Estimates, from a fitted model

Columns: ML-estimated band gap energy [electronvolts]; ML-estimated compression modulus [GPa]; ML-estimated volume per atom [Å³/atom]; ML-estimated formation enthalpy [eV/atom]; ML-estimated thermal conductivity [W/(m K)]
Cs2AgBi0.14Sb0.86Br6 = 2.14 23 35.8 -1.23 0.37
In1.4Ga0.6ZnSe4 = 2.06 41 25.9 -0.74 2.3
Cu2.03Zn0.64Be0.4Ge0.66Si0.31Se4 = 1.57 71 20.9 -0.47 1.8
SnHfLa2S7 = 1.47 65 22.6 -1.79 0.79
BaErCu0.85Ag0.15S3 = 2.37 59 22.9 -1.92 1.1
Ca12Ge17B8O58 = 5.46 120 11.59 -2.58 2.4
Sb7O5F11 = 4.32 24 16.85 -2.07 1.2
Cs3Sb2Br7.8I1.2 = 2.37 14 39.2 -1.26 0.28
LiF5C2O = 5.59 13 11.51 -2.00 1.7
Ta5Cu3N9 = 1.12 230 11.36 -0.84 6.9
Ba2Tl2S5 = 2.06 33 28.7 -1.20 0.71
SmIn0.97Bi0.03O3 = 4.12 170 13.64 -2.83 3.6
K2Mn3Se4 = 2.31 25 26.4 -1.09 1.7
W2Sr5CaO12 = 3.61 120 14.12 -3.01 1.9
BiNaCs2Br6 = 2.63 17 37.1 -1.51 0.31
Tl2Al3Lu2Na3Te10 = 1.55 25 30.9 -0.92 0.53
K2WS0.24O3.76 = 4.18 27 18.92 -2.27 1.3
Sn2Ti4O9F2 = 2.46 100 12.32 -2.89 2.1
GdNi0.24Cu2.76O6H6Cl3 = 2.66 48 11.98 -1.39 2.1
Pnn2 TiTeAg2S6 = 1.31 35 21.9 -0.51 0.57
Nb3Mn3I3N8 = 1.31 54 17.87 -0.58 4.7
SmSc0.95Gd0.05O3 = 5.60 180 12.81 -3.91 2.5
Sr6Al4B14O33 = 5.62 80 10.83 -3.04 3.0
RbEuAs = 0.74 24 35.4 -1.00 1.3